Approximate values from a learned model for materials that may not exist (not first-principles results).

## CaBaCsH$_{3}$S (space group P4/nmm)
ML-r2SCAN results
average LTC at 300 K excluding isotope scattering, from r2SCAN Boltzmann transport calculations: 2.35 W/m-K